Properties predicted by machine learning for materials that may not exist (not calculations).

trigonal BaMnGe2O6 in P-3m1, no. 164 by ML-r2SCAN+U -> E(lowest non-FM order) − E(FM) -6 meV per magnetic atom
orthorhombic ZrCrMoO6 in Amm2, no. 38 by ML-r2SCAN+U -> E(lowest non-FM order) − E(FM) 1 meV per magnetic atom
monoclinic NiTc2O8 in C2/m, no. 12 by ML-r2SCAN+U -> E(lowest non-FM order) − E(FM) -1 meV per magnetic atom
hexagonal Cr2Cu3Mn4 in P6_3/mmc, no. 194 by ML-r2SCAN -> E(lowest non-FM order) − E(FM) -263 meV per magnetic atom
triclinic Ti2Co3Cu3S8 in P-1, no. 2 by ML-r2SCAN+rVV10 -> E(lowest non-FM order) − E(FM) -50 meV per magnetic atom
triclinic K8Ni9Ca13Pb2O40 in P-1, no. 2 by ML-r2SCAN -> E(lowest non-FM order) − E(FM) -1 meV per magnetic atom
tetragonal Mo6AgN in I4mm, no. 107 by ML-r2SCAN -> E(lowest non-FM order) − E(FM) -2 meV per magnetic atom
Zr2Sc5FeO13 in Pnma by ML-r2SCAN -> E(lowest non-FM order) − E(FM) -34 meV per magnetic atom
tetragonal Nb3MoTe2 in P4mm, no. 99 by ML-r2SCAN+rVV10 -> E(lowest non-FM order) − E(FM) -1 meV per magnetic atom
Cu3CoTl4O9 in P1 by ML-r2SCAN+U -> E(lowest non-FM order) − E(FM) -10 meV per magnetic atom
orthorhombic Zr3PuGe3 in Pmmn, no. 59 by ML-r2SCAN -> E(lowest non-FM order) − E(FM) -15 meV per magnetic atom
trigonal Mn2Au4Ga9 in P-3m1, no. 164 by ML-r2SCAN -> E(lowest non-FM order) − E(FM) -34 meV per magnetic atom